Crystal	Symmetry	Theory	Remark	Result
rhombohedral Co6Lu5Ni5	R-3m, no. 166	ML-DFT-r2SCAN	-	E_form -0.29 eV/atom
VP/Si(001) stack, with Mg segregation	-	ML-r2SCAN with HSE06 band edges	this method failed a lab check	n-type Schottky barrier height 0.46 eV